Machine-learning estimates, not calculations

P-6m2 MoC(10-10) on R-3m RbLaO2(0001); ML-predicted r²SCAN+rVV10 (remark: this method failed a lab check: work of separation); work of separation 0.6 J/m²
tetragonal MoO2(101)/α-Ga(001) stack; ML-predicted r²SCAN+rVV10; work of separation 1.3 J/m²
orthorhombic SrSn(001)/TiSi2(001) [Fddd] stack; ML-predicted r²SCAN+rVV10; work of separation 1.4 J/m²
P63/mmc BN(0001) on Fm-3m CaSe(100); ML-predicted r²SCAN+rVV10; work of separation 0.3 J/m²
hexagonal MoC(10-10)/orthorhombic RuAs2(101) stack; ML-predicted r²SCAN+rVV10 (remark: this method failed a lab check: work of separation); work of separation 3.4 J/m²
delafossite PtCoO2(0001)/cubic SrCl2(110) stack; ML-predicted r²SCAN+rVV10 (remark: this method failed a lab check: work of separation); work of separation 1.4 J/m²
WC-type MoP(10-11)/tetragonal TiSb2(101) stack; ML-predicted r²SCAN+rVV10; work of separation 2.8 J/m²
bcc Na(110)/tetragonal Hf3Si2(100) stack; ML-predicted r²SCAN+rVV10; work of separation 1.2 J/m²
pyrochlore Bi2Ru2O7(110)/orthorhombic GeS(001) stack; ML-predicted r²SCAN+rVV10 (remark: this method failed a lab check: work of separation); work of separation 1.4 J/m²
Fm-3m Cu(100) on Fm-3m NbC(100); ML-predicted r²SCAN+rVV10; work of separation 2.3 J/m²
cubic PdCu3(110)/tetragonal CuGaS2(110) stack; ML-predicted r²SCAN+rVV10 (remark: this method failed a lab check: work of separation); work of separation 1.8 J/m²
Pnma PtSi(100) on R-3m Pt2Te3(0001); ML-predicted r²SCAN+rVV10; work of separation 0.9 J/m²
cubic Sr3SnO(110)/hexagonal LaGa2(10-11) stack; ML-predicted r²SCAN+rVV10; work of separation 0.9 J/m²
F-43m Li2AgSb(100) on Imm2 SrSi6N8(100); ML-predicted r²SCAN+rVV10; work of separation 1.4 J/m²
P63/mmc NbSe2(0001) on Fd-3m C(111); ML-predicted r²SCAN+rVV10 (remark: this method failed a lab check: work of separation); work of separation 1.3 J/m²
bcc Nb(111)/hexagonal BN(0001) stack; ML-predicted r²SCAN+rVV10 (remark: this method failed a lab check: work of separation); work of separation 0.6 J/m²